Machine-learning estimates, not calculations

compound, symmetry, case, functional, stabilization energy of the pair in Be_Hf(+1) + Mg_Hf(0) → Be_Hf–Mg_Hf(+1) [eV]
monoclinic HfO2, P21/c, nearest-neighbor pair of substitutional magnesium on the hafnium sublattice and beryllium in place of one hafnium atom, estimated HSE06, 1.31